Estimated by a model fitted to DFT

compound & functional & remark & work of separation (WoS) [J/m²] \\
\hline
P6₂22 NbGe₂(101̄1)/P6₃mc GaN(101̄0) junction & surrogate r²SCAN+rVV10 & this method failed a lab check: work of separation & 1.8 \\
P6₃/mmc La(0001)/Cmcm BaZnOS(010) junction & surrogate r²SCAN+rVV10 & this method failed a lab check: work of separation & 0.92 \\